LaRh3 deposited on AlGaAs2(001) by ML-DFT-r2SCAN -> interfacial energy per unit area (γ_int) -0.37 J m-2